To the reader: each result here is what a machine-learned model estimates the named functional would give, not a calculation or measurement. Some random noise has been added.

The pairing energy (neutral pair from neutral constituents, energy cost of separating the pair) that ML-estimated HSE06 assigns to As on O's site next to Ta on In's site in InGaZnO4 (P2/m, an ordered alloy) is 1.7 eV.
For Nb substituting for Si complexed with Cl at an interstitial site in zircon-type HfSiO4, the association energy (neutral defects, energy released on pairing) expected from ML-estimated HSE06 is 6.34 eV.
For a system consisting of the complex formed by gold at an interstitial site and ruthenium at an interstitial site (Au<sub>i</sub>–Ru<sub>i</sub>) in tetragonal SrTiO<sub>3</sub> (I4/mcm), the ML-estimated HSE06 complex binding energy (positive = bound) for neutral pair from neutral constituents is 2.4 eV.
Density functional theory with ML-estimated HSE06 puts the E_bind (neutral defects, positive if bound) for the fluorine–vacancy complex (Fᵢ–V_O) in zircon-type ZrSiO₄ at 8.8 eV.
The short answer is that the ML-estimated HSE06 binding energy E<sub>b</sub> (neutral pair from neutral constituents, positive = bound) for the complex formed by a B atom occupying a W lattice site and a Ni interstitial in 2H-WSe<sub>2</sub> is about 2.7 eV.
For H on the O site next to N on the O site (HO–NO) in cassiterite (stannic oxide), the binding energy (positive if they attract) (between neutral defects) expected from ML-estimated HSE06 is 0.1 eV.
Within ML-estimated HSE06, the association energy (neutral pair from neutral constituents, energy released on pairing) for an interstitial F atom paired with an interstitial Fe atom in θ-aluminium oxide comes to 5.0 eV.
Using ML-estimated HSE06, we find that the binding energy of the complex (positive means attraction) for neutral pair from neutral constituents for Hf-site Be next to Hf-site Pd (Be$_\text{Hf}$–Pd$_\text{Hf}$) in ferroelectric orthorhombic hafnium oxide is about 0.14 eV.
[ML-estimated HSE06] The binding energy (positive if they attract) (between neutral defects) for the Fe_i–Mn_i pair in rutile GeO2 is -0.1 eV.
